# Neural-network predictions for possibly hypothetical materials

ML-r2SCAN run on C36HfSi35 [P3m1] finished: rigidity modulus = 196 GPa
ML-r2SCAN+rVV10 run on monolayer PdS2 on Ga(010) finished: unrelaxed work of adhesion = 1.3 J/m²
ML-r2SCAN run on Au4CdTl3 (001) [P4/mmm] finished: γ_surf = 0.4 J/m²
ML-HSE06 + SOC run on junction between Al0.6875Ga0.3125As0.375Sb0.625 and MgSe (substrate: In0.375Al0.625As(001)) (remark: this method failed a lab check) finished: Ev(Al0.6875Ga0.3125As0.375Sb0.625) - Ev(MgSe) = 2.3 eV
ML-HSE06+D3 run on Mo7S61Se5W2 [P1] finished: E_form = -0.3 eV per atom
an ML model of the study of a defect (r2SCAN+rVV10, against HSE06's band edges) run on BiSb3Te6 [R-3m], H_i (remark: further charges may be stable) finished: formation energy of the defect with the Fermi level at mid-gap, under growth conditions that favour it = 1.7 eV
an ML model of the study of adsorption in HSE06+D4 (starting from r2SCAN+rVV10's structures) run on C13H13N3OS [P21], (001) surface finished: CO adsorption energy (HSE06+D4) = -0.2 eV
ML-r2SCAN run on AlSnSr [P21/c] finished: estimated E_gap = 0.0 eV
ML-HSE06 run on C12H19NO3 (110) [P1], from the bulk band edges finished: ionization potential = 6.3 eV
ML-PBEsol run on Ge3Hg4Se10Te [I-42m] finished: rigidity modulus = 13 GPa
ML-r2SCAN+rVV10 run on BeK2Mg6Na2P6 [P1], temperature: 300 K finished: monoisotopic lattice thermal conductivity = 1.9 W/m·K
ML-r2SCAN+rVV10 with HSE06 band edges run on ZnAl2O4 (110) grown on monoclinic Ga2O3 (100) finished: Ev(ZnAl2O4) - Ev(Ga2O3) = -0.2 eV
ML-r2SCAN run on YH2/diamond (110) metal-semiconductor junction finished: interfacial energy = 3.5 J/m²
ML-r2SCAN+rVV10 with HSE06 band edges run on monolayer GeSe in contact with As (01-12) (remark: this method failed a lab check) finished: n-type SBH = 1.2 eV
ML-r2SCAN+rVV10 run on Mg(0001) on LiCl(110) (rock salt structure) (remark: this method failed a lab check) finished: work of separation = 0.3 J/m²
ML-r2SCAN run on In6MgZr [P4/mmm] finished: incompressibility = 62 GPa